Machine-learning estimates, not calculations

compound & functional & remark & result \\
\hline
hexagonal Ti (0001) grown on monoclinic NbAs₂ (10-1) & ML-predicted r2SCAN+rVV10 & - & ideal work of separation (W_sep) 3.96 J/m2 \\
hexagonal AuSn (10-10) grown on tetragonal PdHg (110) & ML-predicted r2SCAN+rVV10 & - & ideal work of separation (W_sep) 1.49 J/m2 \\
P41212 TeO2(100) on R-3m NaInSe2(10-11) & ML-predicted r2SCAN+rVV10 & - & ideal work of separation (W_sep) 0.66 J/m2 \\
C2/c NdNbO4(010) on R-3m NaInSe2(01-12) & ML-predicted r2SCAN+rVV10 & - & ideal work of separation (W_sep) 0.49 J/m2 \\
Al (111)/N-terminated tungsten carbide-structured TaN (0001) interface & ML-predicted r2SCAN+rVV10 & this method has passed no lab check, and failed one on pairs that react & separation work 4.31 J/m2 \\
SiC (110) [F-43m] grown on rhombohedral Ca₂AsI (0001) & ML-predicted r2SCAN+rVV10 & - & ideal work of separation (W_sep) 0.38 J/m2 \\
hexagonal WN (10-10) grown on cubic PrCd (111) & ML-predicted r2SCAN+rVV10 & - & ideal work of separation (W_sep) 2.16 J/m2 \\
rhombohedral La₄Ti₃O₁₂ (01-12) grown on rhombohedral NaBiO₃ (0001) & ML-predicted r2SCAN+rVV10 & - & ideal work of separation (W_sep) 1.28 J/m2 \\
Pnma YScO3(001) on Pnma GdScO3(001) & ML-predicted r2SCAN+rVV10 & - & ideal work of separation (W_sep) 3.6 J/m2 \\
rhombohedral CuRhO₂ (10-11) grown on cubic Ar (111) & ML-predicted r2SCAN+rVV10 & - & ideal work of separation (W_sep) 0.27 J/m2 \\
orthorhombic InGaN₂ (110) [wurtzite (10-10)] grown on cubic ThO₂ (111) & ML-predicted r2SCAN+rVV10 & - & ideal work of separation (W_sep) 1.05 J/m2 \\
tetragonal FeNi (100) grown on tetragonal KN₃ (112) & ML-predicted r2SCAN+rVV10 & this method failed a lab check: work of separation & ideal work of separation (W_sep) 0.58 J/m2 \\